Estimates for ideal, clean interfaces

formula; theory; remark; interface separation energy [J/m2]
Gd2BiO2(001) covered by Pd2B(110); ML-estimated r²SCAN+rVV10; -; 2.67
Pm-3m MgAg(111) on Fm-3m Co2FeAl(110); ML-estimated r²SCAN+rVV10; -; 2.58
MgTe(10-10) covered by ScGe(010); ML-estimated r²SCAN+rVV10; this method failed a lab check: work of separation; 0.84
Pm-3m SrTl(110) on P-3m1 Nd2O3(01-11); ML-estimated r²SCAN+rVV10; this method failed a lab check: work of separation; 0.9